Machine-learning estimates, not calculations

With ML-predicted r2SCAN+rVV10, we obtain for CuAl₂ (110) with a DyH₂ (111) overlayer an ideal work of separation (W_sep) of 1.85 J/m2.
With ML-predicted r2SCAN+rVV10, we obtain for AlB₂ (0001) with a SrPd₅ (101̄0) overlayer an ideal work of separation (W_sep) of 4.53 J/m2.
With ML-predicted r2SCAN+rVV10, we obtain for Fm-3m Rh(110) on P63mc CdSe(10-10) (remark: this method failed a lab check: work of separation) an ideal work of separation (W_sep) of 2.03 J/m2.
With ML-predicted r2SCAN+rVV10, we obtain for Fm-3m Co2FeAl(100) on Fm-3m NaI(100) (remark: this method failed a lab check: work of separation) an ideal work of separation (W_sep) of 0.79 J/m2.
Calculations on FeAl₆ (111) with a CoPt (101) overlayer with ML-predicted r2SCAN+rVV10 yield an ideal work of separation (W_sep) of 3.85 J/m2.
Calculations on Mo₂N (101) (anti-anatase type) covered by Li (110) with ML-predicted r2SCAN+rVV10 (remark: this method has passed no lab check, and failed one on pairs that react) yield a separation work of 2.51 J/m2.
Calculations on BeO (0001)A with a LaPt₂ (111) overlayer with ML-predicted r2SCAN+rVV10 (remark: this method failed a lab check: work of separation) yield an ideal work of separation (W_sep) of 2.37 J/m2.
Calculations on Fd-3m MgSc2S4(100) on Fm-3m MgS(100) with ML-predicted r2SCAN+rVV10 yield an ideal work of separation (W_sep) of 0.65 J/m2.
Calculations on MgGeAs₂ (110) with a hexagonal YSi₂ (112̄0) overlayer with ML-predicted r2SCAN+rVV10 (remark: this method failed a lab check: work of separation) yield an ideal work of separation (W_sep) of 0.85 J/m2.
With ML-predicted r2SCAN+rVV10, we obtain for Cs₂PbCl₆ (110) with a TaSb₂ (001) overlayer (remark: this method failed a lab check: work of separation) an ideal work of separation (W_sep) of 1.9 J/m2.
With ML-predicted r2SCAN+rVV10, we obtain for Ti₈C₅ (0001) with a ThIr₅ (0001) overlayer an ideal work of separation (W_sep) of 6.34 J/m2.
Calculations on I4/mcm Ta5Si3(110) on Pm-3m CoAl(111) with ML-predicted r2SCAN+rVV10 yield an ideal work of separation (W_sep) of 5.11 J/m2.
Calculations on CuGaS₂ (110) with a RbHoSe₂ (101̄4) overlayer with ML-predicted r2SCAN+rVV10 yield an ideal work of separation (W_sep) of 0.48 J/m2.
With ML-predicted r2SCAN+rVV10, we obtain for Au(001) on Mo-ended Mo3Si(110) (A15 structure) (remark: this method has passed no lab check, and failed one on pairs that react) a separation work of 3.47 J/m2.
With ML-predicted r2SCAN+rVV10, we obtain for P4/mmm K2PdCl4(100) on P-421m BaS3(101) an ideal work of separation (W_sep) of 0.46 J/m2.
With ML-predicted r2SCAN+rVV10, we obtain for La(001) on SrMoO4(112) (scheelite structure) (remark: this method failed a lab check: a work of adhesion's change between two substrates) a separation work of 1.34 J/m2.
Calculations on LaAlO₃ (112̄0) (rhombohedral perovskite type) covered by Ni (001) with ML-predicted r2SCAN+rVV10 (remark: this method failed a lab check: a work of adhesion's change between two substrates) yield a separation work of 1.61 J/m2.
With ML-predicted r2SCAN+rVV10, we obtain for TiSe (101̄0) with a CoPt (101) overlayer an ideal work of separation (W_sep) of 2.45 J/m2.
Calculations on Pt₂Si (100) with a RuB₂ (100) overlayer with ML-predicted r2SCAN+rVV10 yield an ideal work of separation (W_sep) of 3.6 J/m2.
Calculations on NiGe (001) with a PtCoO₂ (011̄2) overlayer with ML-predicted r2SCAN+rVV10 yield an ideal work of separation (W_sep) of 2.01 J/m2.
Calculations on F-43m InP(110) on Fm-3m Rb2PbCl6(110) with ML-predicted r2SCAN+rVV10 yield an ideal work of separation (W_sep) of 0.82 J/m2.
With ML-predicted r2SCAN+rVV10, we obtain for IrSi (101) with a CuAl (112̄) overlayer an ideal work of separation (W_sep) of 3.08 J/m2.
Calculations on ScRh₃ (110) with a MnPt (110) overlayer with ML-predicted r2SCAN+rVV10 yield an ideal work of separation (W_sep) of 4.21 J/m2.
With ML-predicted r2SCAN+rVV10, we obtain for C2/m CuAl(11-2) on C2/m TiO(201) an ideal work of separation (W_sep) of 2.27 J/m2.